Estimates, from a fitted model

# ML-estimated band gap [eV]; ML-estimated melting point [K]; ML-estimated bulk modulus B [GPa]; ML-estimated thermal conductivity [W/(m K)]; ML-estimated hardness [GPa]
K2Ge(AuS2)2 2.89, 964, 18, 0.85, 1.39
Mg4WN4Cl2 [P21/m] 3.43, 1473, 63, 4.45, 5.1
Sn₀.₂Ge₀.₈O₂ [P4₂/mnm] 4.30, 1621, 240, 29.4, 16.4
In₄Te₂.₉₆Se₀.₀₄ 0.47, 791, 28, 0.68, 1.15
Cu2ZnSnS0.61Se3.39 1.10, 1102, 63, 2.30, 2.57
Ge₀.₂₄Pb₀.₇₆Se 0.34, 1117, 46, 0.80, 0.71
As₂Se₂.₉₈S₀.₀₂ [P2₁/c] 1.93, 634, 18, 1.27, 0.409
ordered K₀.₅Na₁.₅S 2.95, 1225, 28, 3.63, 0.76
Na2Gd2P2Se9 2.12, 1082, 31, 1.00, 1.67
GdCu₄B₃O₁₀ [Cm] 2.48, 1437, 100, 2.70, 7.4
Bi₂Ge₀.₀₈Si₀.₉₂O₅ 3.66, 1358, 80, 1.63, 4.93
Rb₃Se₈TlZr₃ [P4/nbm] 1.40, 1318, 28, 0.62, 1.72
Nb2PCuS10 1.49, 949, 28, 2.19, 2.65
Ti₄GdCa₃O₁₂ [Pm] 3.38, 2107, 180, 2.29, 8.8
BaScCuSe₀.₇S₂.₃ 1.95, 1562, 61, 1.35, 3.04
HgK₂GeS₄ [Pc] 2.83, 990, 24, 0.73, 1.18